Machine-learning estimates for materials that may not exist (not calculations)

| Crystal | Space group | Method | ν |
|---|---|---|---|
| ORu$_{3}$As$_{4}$ | Pm | ML-r2SCAN meta-GGA | 0.278 |
| Sn5GeP4 | I4/mmm | ML-r²SCAN+rVV10 | 0.251 |
| TaH$_{9}$C$_{6}$O$_{4}$ | P$\bar{1}$ | ML-r²SCAN+rVV10 | 0.261 |
| LaSr2Y4 | Immm | ML-r2SCAN meta-GGA | 0.235 |
| YFeIrSi$_{2}$ | I$\bar{4}$m2 | ML-r2SCAN meta-GGA | 0.256 |
| ScSi$_{9}$MoN$_{15}$ | P1 | ML-r2SCAN meta-GGA | 0.261 |
| LaNi$_{4}$Ir | Cmmm | ML-r2SCAN meta-GGA | 0.312 |
| Ba$_{2}$ZrAg$_{4}$Sb$_{7}$Au | P1 | ML-r2SCAN meta-GGA | 0.330 |